Crystal  Space group  Case  Theory  Thermal diffusivity α (lattice only) [mm²/s]
Sr2Ag2S3  C2/m  at 300 K  ML-DFT (r2SCAN)  0.61
Sr2InRhO6  R-3  calculated at 300 K  ML-r2SCAN+U  0.69
CsAuF4  I4/mcm  at 300 K  ML-DFT (r2SCAN)  0.380
RaAl2Si2O8  P21/c  calculated at 300 K  ML-DFT (r2SCAN)  1.61
Na2KPO4  Cmc21  calculated at 300 K  ML-DFT (r2SCAN)  0.65
Rb2CuAs  Cmcm  calculated at 300 K  ML-DFT (r2SCAN)  0.74
IrP3S9  P-1  at 300 K  ML-DFT (r2SCAN)  2.45
Sr3Pt2O6  C2/c  calculated at 300 K  ML-DFT (r2SCAN)  2.01
AlMoRhO6  P42nm  calculated at 300 K  ML-DFT (r2SCAN)  4.9
LiLaSnO4  P4/nmm  calculated at 300 K  ML-DFT (r2SCAN)  2.14
MgCdB4O8  P1  calculated at 300 K  ML-r2SCAN+rVV10  2.72
SrPO3  P21/c  calculated at 300 K  ML-DFT (r2SCAN)  1.55
Ac3LaMn2S2O6  Amm2  calculated at 300 K  ML-r2SCAN+U  1.60
C17H20N2  P21  calculated at 300 K  ML-r2SCAN+rVV10  0.78
SrNi(SO4)2  C2/m  at 300 K  ML-r2SCAN+U  0.76
Gd(OH)2Cl  Pnma  calculated at 300 K  ML-r2SCAN+rVV10  1.78
K14CaAl2Si7Cl50  Fm-3m  calculated at 300 K  ML-r2SCAN+rVV10  0.334
Dy3Er3Be2Cr2S14  Cm  calculated at 300 K  ML-DFT (r2SCAN)  1.12
Gd2Th2O7  Fd-3m  calculated at 300 K  ML-DFT (r2SCAN)  1.21
Sr2GaSbTe5  Cmc21  at 300 K  ML-r2SCAN+rVV10  0.72
LaZrSbO6  P42nm  at 300 K  ML-r2SCAN+U  2.26
Y2VO4(AsO4)  I-4m2  calculated at 300 K  ML-DFT (r2SCAN)  4.0
Mg2BSbO6  P21/c  calculated at 300 K  ML-DFT (r2SCAN)  2.72
Sr4Y2Ti3Fe3O18  R-3  calculated at 300 K  ML-r2SCAN+U  0.73